Surrogate-model predictions for known or invented materials (not simulated directly)

At the ML-DFT-r2SCAN level, triclinic Zr16O7N17 [P1] shows a plasma frequency of 1.16 eV.

At the ML-DFT-r2SCAN level, the (001) surface of CaIrAl [Pnma] shows a WF of 2.84 eV.

At the ML-r²SCAN with HSE06 band edges level, Gd3Si5 on O-terminated diamond(111) (remark: this method failed a lab check; 4f levels left out) shows a φBn of 2.99 eV.

According to ML-DFT-r2SCAN, a monoclinic Bi6Al17AgS36(101) slab [Pm] has an E_surf of 0.39 J m-2.

At the ML-DFT-r2SCAN level, the Y_La–La_Y double antisite in tetragonal MgYLa2O [P4/mmm] (charge: 0) shows a total energy change on exchanging the positions of two nearby atoms of 0.22 eV.

At the ML-DFT-r2SCAN level, amorphous Hf57Si30Co13 oxide (remark: a learned potential made the glass) shows a low-frequency dielectric constant of 12.5.

At the ML-r²SCAN+rVV10 level, a-Sc0.61Al0.25Ti0.14O1.57 (remark: a learned potential made the glass) shows a ΔEf of -3.59 eV per atom.

According to ML-r²SCAN+rVV10, triclinic BiK3O4 [P-1] has a shear modulus μ of 18.9 GPa.